Surrogate-model predictions

Task: estimate the ML-predicted r2SCAN+rVV10 result for P-6m2 LiPd(10-11) with a Pbcn W2C(101) overlayer.
Answer: work of separation (WoS) 3.11 J/m²

Task: estimate the ML-predicted r2SCAN+rVV10 result for I41/amd YSi2(001) with a R-3m PtTe(0001) overlayer.
Answer: work of separation (WoS) 0.68 J/m²

Q: What does ML-predicted r2SCAN+rVV10 give for Fm-3m Ag(111) with a Fm-3m Ir2P(111) overlayer?
A: The work of separation (WoS) is 2.5 J/m².

Q: What does ML-predicted r2SCAN+rVV10 give for Fm-3m Cu(100) with a Fd-3m PrMg2(111) overlayer?
A: The work of separation (WoS) is 2.4 J/m².

Task: estimate the ML-predicted r2SCAN+rVV10 result for Pm-3m KZnF3(110) with a Pnma ZrPtGe(100) overlayer (remark: this method failed a lab check: work of separation).
Answer: work of separation (WoS) 2.13 J/m²

Q: What does ML-predicted r2SCAN+rVV10 give for P6/mmm NbB2(0001) on I4/mcm Pt3Ge(101)?
A: The work of separation (WoS) is 5.05 J/m².

Task: estimate the ML-predicted r2SCAN+rVV10 result for Pnma YAlO3(001) with a Pnma YCrO3(001) overlayer.
Answer: work of separation (WoS) 3.84 J/m²

Task: estimate the ML-predicted r2SCAN+rVV10 result for P4/nmm BiOBr(001) with a Fm-3m PbSe(100) overlayer.
Answer: work of separation (WoS) 0.28 J/m²